All results below come from a machine-learned surrogate that estimates what the named method would give; none is a calculation or measurement. Some random noise has been added.

We report the ML-predicted HSE06 interstitial trapping energy (energy before capture minus energy after, neutral charge states throughout) for the defect in Si made by adding an interstitial Sc atom to the C3V cluster as 6.0 eV.
In the case of Zn on the In sublattice and a single P atom replacing As side by side in InGaAs2, the defect binding energy (pair and separate parts all uncharged, positive means bound) from ML-predicted HSE06 is 0.1 eV.
Going by ML-predicted HSE06, the defect-pair binding energy for a complex of N at an interstitial site and the H interstitial at nearest-neighbour separation in polar orthorhombic HfO2 (remark: all defects neutral) should be 4.6 eV.
The short answer is that the ML-predicted HSE06 sequential binding energy (energy with which the preformed neutral cluster holds one further neutral interstitial) for the vacancy-dopant cluster P2V in silicon with an extra Ta atom between lattice sites attached is about 2.5 eV.
The ML-predicted r2SCAN result for the segregation energy (final minus initial energy as the dopant leaves the semiconductor interior for the best interface site) of interstitial Ta at the plane of contact between Tl and Si(001) (remark: an idealized interface) is -1.0 eV.
The ML-predicted HSE06 result for the defect-defect binding energy of Au substituting for Si and Ag at a site normally held by Si side by side in 4H-SiC (remark: all defects neutral) is 0.9 eV.
In the case of germanium containing one Ta atom in an interstitial position and Ta on the Ge sublattice as nearest neighbours, the neutral-pair binding energy from ML-predicted HSE06 is 1.8 eV.
The ML-predicted r2SCAN value of the segregation energy per dopant atom for Mg on the Si sublattice sitting between the amorphous Zr0.7La0.3O1.85 film and the Si(001) surface (remark: an idealized interface; a learned potential made the glass) is -1.8 eV.
For silicon containing interstitial Sc attached to a monovacancy with three Se substituted in its first shell, ML-predicted HSE06 gives the interstitial trapping energy (energy before capture minus energy after, neutral charge states throughout) as 2.0 eV.
Applied to F at an interstitial site immediately neighbouring P at a site normally held by O in rutile GeO2, ML-predicted HSE06 gives the association energy (energy released on pairing, with all species neutral) as 3.0 eV.
